These calculated values have been blurred a little, so none is exact

{"formula": "tetragonal SrTiO3", "sg": "I4/mcm", "case": "N_i migration, singly negative", "xc": "approximate r2SCAN", "migration energy (Em) for three-dimensional transport [eV]": 1.52}
{"formula": "BeO", "sg": "P63mc", "case": "Ru migration by the interstitial mechanism, wurtzite, charge +1, unpaired electrons: 1", "xc": "approximate r2SCAN", "2D migration barrier in the (0 0 1) plane [eV]": 1.26}
{"formula": "θ-Al2O3", "sg": "C2/m", "case": "La_i migration, triply positive", "xc": "approximate r2SCAN", "ΔEm ([0 1 0] direction) [eV]": 1.62}
{"formula": "polar orthorhombic HfO2", "sg": "Pca2_1", "case": "Co_i migration, net charge 0, unpaired electrons: 1", "xc": "approximate r2SCAN", "ΔEm ([0 0 1] direction) [eV]": 1.63}
{"formula": "MoS2", "sg": "P63/mmc", "case": "N migration by the vacancy mechanism, bulk 2H, on S's site, paired with a vacancy of S, charge -1, unpaired electrons: 2", "xc": "approximate HSE06", "2D migration barrier in the (0 0 1) plane [eV]": 2.3}
{"formula": "ZnS", "sg": "F-43m", "case": "In migration by the vacancy mechanism, zinc-blende, on Zn's site, paired with a vacancy of Zn, charge -1", "xc": "approximate HSE06", "migration energy (Em) for three-dimensional transport [eV]": 1.5}
{"formula": "MgO", "case": "Hf_i migration, doubly positive, unpaired electrons: 2", "xc": "approximate r2SCAN", "remark": "If the spin changes on the way, to 0 unpaired electrons, the barrier in r2SCAN could be as low as 0.82 eV; If the spin changes on the way, to 0 unpaired electrons, the barrier in HSE06 could be as low as 0.78 eV", "migration energy (Em) for three-dimensional transport [eV]": 1.68}
{"formula": "4H-SiC", "sg": "P6_3mc", "case": "diffusion of the Sb_Si-V_Si complex, doubly negative, unpaired electrons: 1", "xc": "approximate HSE06", "Em (along [1 2 0] and possibly other directions) [eV]": 2.85}
{"formula": "rutile GeO2", "sg": "P4_2/mnm", "case": "Ti_i migration, doubly positive", "xc": "approximate r2SCAN", "remark": "At the highest saddle the closed shell isn't the lowest electronic state", "ΔEm ([0 0 1] direction) [eV]": 2.01}
{"formula": "Si", "case": "Cr_i migration, singly positive, unpaired electrons: 5", "xc": "approximate r2SCAN", "migration energy (Em) for three-dimensional transport [eV]": 1.26}
{"formula": "CdTe", "sg": "F-43m", "case": "Ti migration by the interstitial mechanism, zinc-blende, charge +2, unpaired electrons: 2", "xc": "approximate r2SCAN", "migration energy (Em) for three-dimensional transport [eV]": 0.44}
{"formula": "rock-salt TiC", "sg": "Fm-3m", "case": "B_i migration", "xc": "approximate r2SCAN", "migration energy (Em) for three-dimensional transport [eV]": 0.94}
{"formula": "bixbyite In2O3", "sg": "Ia-3", "case": "diffusion of the Mg_In-V_In complex, net charge -4", "xc": "approximate r2SCAN", "remark": "The guest and the vacancy have formal charges of one sign, so they may repel, and be kept together only by the definition", "migration energy (Em) for three-dimensional transport [eV]": 2.47}
{"formula": "SnO", "sg": "P4/nmm", "case": "Ge migration by the interstitial mechanism, tetragonal, charge +2", "xc": "approximate r2SCAN", "2D migration barrier in the (0 0 1) plane [eV]": 0.91}
{"formula": "zircon-type HfSiO4", "sg": "I4_1/amd", "case": "Zn_i migration, net charge 0", "xc": "approximate r2SCAN", "ΔEm ([0 0 1] direction) [eV]": 0.7}
{"formula": "anatase TiO2", "sg": "I4_1/amd", "case": "Mn_i migration, triply positive, unpaired electrons: 4", "xc": "approximate r2SCAN", "migration energy (Em) for three-dimensional transport [eV]": 0.95}